Surrogate-model predictions

With surrogate r2SCAN+rVV10, we obtain for the MgF2(101) (rutile type)/Y(0001) interface (remark: this method failed a lab check: a work of adhesion's change between two substrates) a work of separation of 0.9 J/m².
With surrogate r2SCAN+rVV10, we obtain for a MgTa2O6(100) (P4_2/mnm)/BaTiO3(100) (P4mm) junction a work of separation of 1.04 J/m².
With surrogate r2SCAN+rVV10, we obtain for a GdGaO3(100) (Pnma)/Ho2O3(110) (Ia-3) junction a work of separation of 1.96 J/m².
With surrogate r2SCAN+rVV10, we obtain for a Zn(0001) (P6_3/mmc)/Pd4Se(001) (P-42_1c) junction a work of separation of 3.32 J/m².
With surrogate r2SCAN+rVV10, we obtain for a Ti3Al(0001) (P6_3/mmc)/LaZn5(11-21) (P6/mmm) junction a work of separation of 3.03 J/m².
Calculations on a GeTe(100) (Fm-3m)/FeSi(100) (P2_13) junction with surrogate r2SCAN+rVV10 yield a work of separation of 2.18 J/m².
Calculations on a Pt2B(0001) (P6_3/mmc)/CrO2(101) (P4_2/mnm) junction with surrogate r2SCAN+rVV10 yield a work of separation of 2.03 J/m².
With surrogate r2SCAN+rVV10, we obtain for a Zr5Ge3(10-10) (P6_3/mcm)/Al(100) (Fm-3m) junction a work of separation of 3.35 J/m².
Calculations on a ScGe(111) (Cmcm)/Cd(0001) (P6_3/mmc) junction with surrogate r2SCAN+rVV10 yield a work of separation of 1.11 J/m².
With surrogate r2SCAN+rVV10, we obtain for a CoSi(100) (P2_13)/HfH2(112) (I4/mmm) junction a work of separation of 2.77 J/m².
With surrogate r2SCAN+rVV10, we obtain for a Hf2S(0001) (P6_3/mmc)/TiO2(100) (P4_2/mnm) junction (remark: this method failed a lab check: work of separation) a work of separation of 3.12 J/m².
Calculations on a Ni2Si(001) (Pnma)/MgCu2(100) (Fd-3m) junction with surrogate r2SCAN+rVV10 yield a work of separation of 3.34 J/m².